# A fitted model's guesses for possibly hypothetical materials (not calculations)

formula, space group, system, method, remark, result
Tb3Zr2S8I, C2/c, -, ML-r²SCAN, -, static dielectric constant 21.3
film of LuIr2(111) [Fd-3m] on InGaN2(100) [Pmc21] [wurtzite (11-20)], -, -, ML-r2SCAN+rVV10, this method failed a lab check, W_sep 3.16 J m-2
"film of KBr(110) [Fm-3m] on SrTiN2(001) [P4/nmm], coincidence cell 2", -, -, ML-r2SCAN+rVV10, this method failed a lab check, W_sep 0.29 J m-2
OsO2/Si(110) Schottky junction, -, -, ML-r²SCAN, -, areal energy density of the interface -5.15 J m-2
ScB2/GaP(100) Schottky junction, -, -, ML-r2SCAN with HSE06 band edges, this method failed a lab check, n-type SBH 0.94 eV
Rh2AlAs (001), #31, -, ML-r²SCAN, -, surface energy per unit area 1.42 J m-2
CuRuZnGa, #47, -, ML-r²SCAN, -, estimated band gap 0.00 eV
BaO(100) [Fm-3m] on a BaZrO3(100) [Pm-3m] substrate, -, -, ML-r2SCAN+rVV10 with HSE06 band edges, -, barrier height for holes going from BaO to BaZrO3 0.45 eV
Na2CdGeO4, #2, -, ML-r²SCAN, -, static dielectric constant 6.8
Ba2OSe, Pnma, (110) surface, ML-r²SCAN, -, ionization potential (IP) 3.83 eV
Ga31ReC48, #8, -, ML-r²SCAN, -, E_f 0.20 eV atom⁻¹
Ba14Ce8Sn3Pt3O44, #14, at 300 K, ML-r²SCAN, -, isotopically pure κph 1.33 W m-1 K-1